Machine-learning estimates for real and hypothetical materials (not calculations):

LaScPd4 (space group Cmcm, orthorhombic) / ML-r2SCAN / energy width ΔE of the hyperbolic window 0.000 eV
Li3TlNi6B2C3 (space group I4mm, tetragonal) / ML-r2SCAN / energy width ΔE of the hyperbolic window 0.000 eV
Sc3Ru3Si2B (space group P-62m) / ML-r2SCAN / energy width ΔE of the hyperbolic window 0.322 eV
Y8Sn16PdPt3 (space group I4/mmm, tetragonal) / ML-r2SCAN / energy width ΔE of the hyperbolic window 0.000 eV
Pd4CaCo (space group Cmmm, orthorhombic) / ML-r2SCAN / energy width ΔE of the hyperbolic window 0.000 eV
YScAu6 (space group C2/m, monoclinic) / ML-r2SCAN / energy width ΔE of the hyperbolic window 0.000 eV
Zr4Mn4Si7 (space group I4/mmm, tetragonal) / ML-r2SCAN / energy width ΔE of the hyperbolic window 0.000 eV
Ta6Zn2Fe6Pt (space group P6222, hexagonal) / ML-r2SCAN / energy width ΔE of the hyperbolic window 0.000 eV
Ba3H2Au9 (space group Immm) / ML-r2SCAN / energy width ΔE of the hyperbolic window 0.000 eV
Y2CoB2W2SN5 (space group Pmc21, orthorhombic) / ML-r2SCAN / energy width ΔE of the hyperbolic window 0.022 eV
RuGa2Pt (space group P4/mmm) / ML-r2SCAN / energy width ΔE of the hyperbolic window 0.000 eV
LaPd2Pb (space group Pmma, orthorhombic) / ML-r2SCAN / energy width ΔE of the hyperbolic window 0.000 eV
RhPdInSn (space group P4/mmm) / ML-r2SCAN / energy width ΔE of the hyperbolic window 0.000 eV
La2AlGa2Rh4Au20 (space group P-62m, hexagonal) / ML-r2SCAN / energy width ΔE of the hyperbolic window 0.000 eV
TaTi9ZnIn6Pd6 (space group P4/mmm, tetragonal) / ML-r2SCAN / energy width ΔE of the hyperbolic window 0.000 eV
BaSrCu10Sn2Hg2P2 (space group P4/mmm) / ML-r2SCAN / energy width ΔE of the hyperbolic window 0.000 eV